Estimates from a network trained on simulations for materials that may not exist (not calculations).

crystal, space group, system, theory, remark, "formation energy (charge -1, Fermi level at VBM) [eV]"
Al2SiTe, I-42d, "interstitial H, in the growth that favours it most", ML-r²SCAN+rVV10 with HSE06 band edges, further charges may be stable, 2.36
AgGaSe2, I-42d, "interstitial Ag, in the growth that favours it most", ML-r²SCAN+rVV10 with HSE06 band edges, further charges may be stable, 3.84
Be8Te8As7, P21/c, "Te vacancy, in the growth that favours it most", ML-r²SCAN+rVV10 with HSE06 band edges, further charges may be stable, 2.93
chalcopyrite Ga0.5Al0.5P, -, "vanadium atom occupying a gallium lattice site, growth conditions giving the lowest defect formation energy", ML-r²SCAN with HSE06 band edges, further charges may be stable, 3.46
Y3ScO6, Cmc21, "H_i, growth conditions giving the lowest defect formation energy", ML-r²SCAN with HSE06 band edges, further charges may be stable, 4.71
Ag2VO2(AsO4), P-1, "H_i, growth conditions giving the lowest defect formation energy", ML-r²SCAN with HSE06 band edges, further charges may be stable, 4.28
ordered Al0.875Ga0.125P, F-43m, "H_i, growth conditions giving the lowest defect formation energy", ML-r²SCAN+rVV10 with HSE06 band edges, further charges may be stable, 3.45
Zn3CdS4, Pmn21, "S on Cd's site, in the growth that favours it most", ML-r²SCAN with HSE06 band edges, further charges may be stable, 4.08
ZnSiP2, I-42d, "Li_Zn, growth conditions giving the lowest defect formation energy", ML-r²SCAN with HSE06 band edges, further charges may be stable, 1.40
Lu2SiO5, C2/c, "N_O, growth conditions giving the lowest defect formation energy", ML-r²SCAN with HSE06 band edges, further charges may be stable, 4.86
YSrAsO, P4/nmm, "O on As's site, in the growth that favours it most", ML-r²SCAN with HSE06 band edges, further charges may be stable, 3.23
NaLi4ZnCd3Ag3S8, R-3, "V_Zn, growth conditions giving the lowest defect formation energy", ML-r²SCAN+rVV10 with HSE06 band edges, further charges may be stable, 2.25
BiCu2SbS4, Pmn21, "V_Cu, growth conditions giving the lowest defect formation energy", ML-r²SCAN with HSE06 band edges, further charges may be stable, 0.87
YOF, P4/nmm, "C on O's site, in the growth that favours it most", ML-r²SCAN with HSE06 band edges, further charges may be stable, 7.57
AlSiP, P3m1, "O_P, growth conditions giving the lowest defect formation energy", ML-r²SCAN with HSE06 band edges, further charges may be stable, 3.94
BaIn2Si3O10, P21/m, "V_Ba, growth conditions giving the lowest defect formation energy", ML-r²SCAN with HSE06 band edges, further charges may be stable, 5.61